These calculated values have been blurred a little, so none is exact.

For the energy barrier for migration along [0 0 1] for Ni migration by the interstitial mechanism in HfSiO4 (I41/amd, zircon-type, charge +2, unpaired electrons: 2), the approximate r2SCAN meta-GGA value is about 1.02 eV.
With approximate r2SCAN meta-GGA, the E_mig for 3D diffusion for arsenic interstitial migration in rhombohedral LAO (q = -1) (remark: r2SCAN's barrier changed by -0.35 eV from the smaller supercell to the larger, so it may not be converged in the cell's size) is 1.09 eV.
Approximate r2SCAN meta-GGA E_mig for 3D diffusion for vacancy-mediated fluorine diffusion on the nitrogen sublattice in zinc-blende boron nitride (q = +3) (remark: The guest and the vacancy have formal charges of one sign, so they may repel, and be kept together only by the definition): 6.14 eV.
The approximate HSE06 hybrid DFT functional places the Em in the (0 0 1) plane for zinc interstitial migration in rhombohedral yttrium oxyfluoride (q = +2) at about 2.89 eV.
Here the energy barrier for migration along [0 0 1] for Co migration by the interstitial mechanism in Si2N2O (Cmc21, orthorhombic, charge +1, unpaired electrons: 2) is given by approximate HSE06 hybrid DFT as about 0.83 eV.
Checked the approximate HSE06 hybrid DFT Em in the (0 0 1) plane for zirconium interstitial migration in wurtzite gallium nitride (q = +4) (remark: In r2SCAN a form with the displaced host atom further from the guest, or the host further rearranged, lies up to 0.2 eV below the lowest compact form) and got about 1.71 eV.
We consider vacancy-mediated silicon diffusion on the aluminum sublattice in zinc-blende aluminum arsenide (q = -2), for which the approximate r2SCAN meta-GGA E_mig for 3D diffusion is 2.29 eV.
